However they are worded, all statements below give machine-learned estimates of the named method's results, not calculations or measurements. Some random noise has been added.

The interfacial work of separation (both surfaces relaxed, impurity retained by the one that binds it more strongly) for Cu(001)/V₂C(111) with C impurities at 3.4e14 cm⁻² between film and substrate (remark: this method has passed no lab check, and failed one on pairs that react), according to surrogate r2SCAN+rVV10, is about 3.3 J/m².
Here the E_bind (positive = bound) for neutral defects for a S vacancy defect complexed with a P dopant on a S site in zinc-blende ZnS (F-43m) is given by surrogate HSE06 hybrid DFT as 3.2 eV.
Surrogate r2SCAN+rVV10 | Au(001) on Ru-ended RuSi(111) with F at 8.5 atoms per nm² where the two meet (remark: this method has passed no lab check, and failed one on pairs that react) | work of separation | 0.55 J/m²
Result for the CZn3V cluster in diamond-cubic Ge (remark: all defects neutral), surrogate HSE06 hybrid DFT level, total vacancy-dopant binding energy: 2.80 eV.
Going by surrogate HSE06 hybrid DFT, the attachment energy (one extra neutral interstitial joining a neutral cluster, positive if bound) for the defect in diamond-cubic germanium (Fd-3m) made by adding the O interstitial to the vacancy-dopant cluster Zn4V should be 2.88 eV.
For the interfacial dopant segregation energy of an interface between HfSn and Si(100) containing Ga occupying one Si site (remark: an idealized interface), surrogate r2SCAN meta-GGA yields -0.8 eV.
According to surrogate HSE06 hybrid DFT, the incremental binding energy (separate cluster and interstitial minus the combined complex, all neutral) for an extra W atom between lattice sites bound to the dopant-decorated vacancy Te4V in diamond cubic Si (Fd-3m) equals -0.1 eV.
